Surrogate-model predictions

Formula & Method & Interfacial work of separation [J/m^2] \\
\hline
SrMoO4(001)/Bi2Ti4O11(100) stack & estimated r²SCAN+rVV10 & 0.27 \\